Machine-learning estimates, not calculations

quartz (O2Si) (P3_221), vanadium at an interstitial site adjacent to N at an interstitial site | ML-HSE06 hybrid DFT | pairing energy for p-type limit, EF = Ev (positive = bound): -2.05 eV
zinc-blende GaAs (F-43m), interstitial Fe next to interstitial vanadium (V, which isn't a vacancy) | estimated HSE06 | pairing energy for Fe_i^0 + vanadium_i^0 -> (Fe_i–vanadium_i)^0 (positive means attraction): 0.51 eV
4H-SiC, Ni on C's site next to P on Si's site | ML-estimated HSE06 | complex binding energy for total charge +2: 0.13 eV
cubic BN, Mg_B-F_i pair | surrogate HSE06 | binding energy of the 0 complex: 2.22 eV
beta-Ga2O3 (C2/m), interstitial Be next to interstitial Fe | ML-HSE06 | stabilization energy of the pair in Be_i(+2) + Fe_i(+2) → Be_i–Fe_i(+4): -1.09 eV
ferroelectric orthorhombic HfO2, single Cu interstitial paired with an extra Cu atom between lattice sites at nearest-neighbour distance | ML-HSE06 | binding energy evaluated at the conduction band's bottom: 0.19 eV